## LuTa/a-Al₂O₃ stack, with 7 interfacial O atoms per nm²
ML-r²SCAN results
remark: a learned potential made the glass
rigid work of separation: 3.0 J/m2

## PtIn₂ deposited on 6H-SiC(0001)
ML-r²SCAN results
areal energy density of the interface: 1.7 J/m2